Estimates from a network trained on simulations for possibly hypothetical materials.

Calculations on the a-Al0.9Ta0.1O1.6/Si insulator-semiconductor interface with ML-r2SCAN with hybrid band edges (remark: a learned potential made the glass; this method failed a lab check) yield a conduction band offset (CBO, barrier for electrons) of 1.55 eV.
Calculations on the a-Zn0.6Ho0.4O1.2/1L-MoS2 insulator-semiconductor interface with ML-r2SCAN with hybrid band edges (remark: a learned potential made the glass; this method failed a lab check; 4f levels left out) yield a conduction band offset (CBO, barrier for electrons) of 1.73 eV.
Calculations on the a-Al0.8Hf0.2O1.6/Ge7Sn insulator-semiconductor interface with ML-r2SCAN with hybrid band edges (remark: a learned potential made the glass; this method failed a lab check) yield a conduction band offset (CBO, barrier for electrons) of 3.27 eV.
With ML-r2SCAN with hybrid band edges, we obtain for amorphous Ho0.9Ti0.1O1.55 on GaN (remark: a learned potential made the glass; this method failed a lab check; 4f levels left out) a conduction band offset (CBO, barrier for electrons) of 1.44 eV.
With ML-r2SCAN with hybrid band edges, we obtain for amorphous B0.7Nb0.3O1.8 on monolayer MoS2 (remark: a learned potential made the glass; this method failed a lab check) a conduction band offset (CBO, barrier for electrons) of 1.15 eV.
Calculations on amorphous In1O1.29N0.14 on GaN with ML-r2SCAN with hybrid band edges (remark: a learned potential made the glass; this method failed a lab check) yield a conduction band offset (CBO, barrier for electrons) of -1.65 eV.
Calculations on the a-Ca0.5In0.5O1.07N0.12/4H-SiC insulator-semiconductor interface with ML-r2SCAN with hybrid band edges (remark: a learned potential made the glass; this method failed a lab check) yield a conduction band offset (CBO, barrier for electrons) of -1.83 eV.
Calculations on the a-Al0.7Dy0.3O1.5/4H-SiC insulator-semiconductor interface with ML-r2SCAN with hybrid band edges (remark: a learned potential made the glass; this method failed a lab check; 4f levels left out) yield a conduction band offset (CBO, barrier for electrons) of 0.83 eV.
With ML-r2SCAN with hybrid band edges, we obtain for the a-Ti0.9Ta0.1O1.76N0.2/GaAs insulator-semiconductor interface (remark: a learned potential made the glass; this method failed a lab check) a conduction band offset (CBO, barrier for electrons) of 0.48 eV.
Calculations on amorphous Al0.9Ca0.1O1.45 on 4H-SiC with ML-r2SCAN with hybrid band edges (remark: a learned potential made the glass; this method failed a lab check) yield a conduction band offset (CBO, barrier for electrons) of 0.91 eV.
Calculations on the a-HfO1.22N0.52/InAlAs2 insulator-semiconductor interface with ML-r2SCAN with hybrid band edges (remark: a learned potential made the glass; this method failed a lab check) yield a conduction band offset (CBO, barrier for electrons) of 1.26 eV.
With ML-r2SCAN with hybrid band edges, we obtain for the a-ScSiO4/SiGe insulator-semiconductor interface (remark: a learned potential made the glass; this method failed a lab check) a conduction band offset (CBO, barrier for electrons) of 2.65 eV.
Calculations on the a-La0.9B0.1O1.5/Ga2AsSb insulator-semiconductor interface with ML-r2SCAN with hybrid band edges (remark: a learned potential made the glass; this method failed a lab check) yield a conduction band offset (CBO, barrier for electrons) of 2.60 eV.
Calculations on the a-Sr0.6Zr0.4O1.02N0.25/GaSb insulator-semiconductor interface with ML-r2SCAN with hybrid band edges (remark: a learned potential made the glass; this method failed a lab check) yield a conduction band offset (CBO, barrier for electrons) of 1.67 eV.
With ML-r2SCAN with hybrid band edges, we obtain for the a-Sr0.6Si0.4O1.4/4H-SiC insulator-semiconductor interface (remark: a learned potential made the glass; this method failed a lab check) a conduction band offset (CBO, barrier for electrons) of 0.97 eV.
Calculations on the a-P2Hf2O9/GaN insulator-semiconductor interface with ML-r2SCAN with hybrid band edges (remark: a learned potential made the glass; this method failed a lab check) yield a conduction band offset (CBO, barrier for electrons) of 3.38 eV.
With ML-r2SCAN with hybrid band edges, we obtain for the a-In2Mg2O5/Ge insulator-semiconductor interface (remark: a learned potential made the glass; this method failed a lab check) a conduction band offset (CBO, barrier for electrons) of 0.10 eV.
With ML-r2SCAN with hybrid band edges, we obtain for the a-Al2Ti2O7/3C-SiC insulator-semiconductor interface (remark: a learned potential made the glass; this method failed a lab check) a conduction band offset (CBO, barrier for electrons) of 1.21 eV.
Calculations on the a-Zr0.8Ba0.2O1.8/4H-SiC insulator-semiconductor interface with ML-r2SCAN with hybrid band edges (remark: a learned potential made the glass; this method failed a lab check) yield a conduction band offset (CBO, barrier for electrons) of 0.40 eV.
With ML-r2SCAN with hybrid band edges, we obtain for the a-Mg0.9Sc0.1O1.05/GaN insulator-semiconductor interface (remark: a learned potential made the glass; this method failed a lab check) a conduction band offset (CBO, barrier for electrons) of 1.01 eV.
With ML-r2SCAN with hybrid band edges, we obtain for the a-N0.6La0.4O1.5/Si insulator-semiconductor interface (remark: a learned potential made the glass; this method failed a lab check) a conduction band offset (CBO, barrier for electrons) of 1.35 eV.
Calculations on the a-La0.9Hf0.1O1.33N0.15/InGaAs2 insulator-semiconductor interface with ML-r2SCAN with hybrid band edges (remark: a learned potential made the glass; this method failed a lab check) yield a conduction band offset (CBO, barrier for electrons) of 2.40 eV.
Calculations on amorphous Ge0.9Al0.1O1.95 on Ge with ML-r2SCAN with hybrid band edges (remark: a learned potential made the glass; this method failed a lab check) yield a conduction band offset (CBO, barrier for electrons) of 1.53 eV.
With ML-r2SCAN with hybrid band edges, we obtain for the a-Sc2Se3/4H-SiC insulator-semiconductor interface (remark: a learned potential made the glass; this method failed a lab check) a conduction band offset (CBO, barrier for electrons) of 0.17 eV.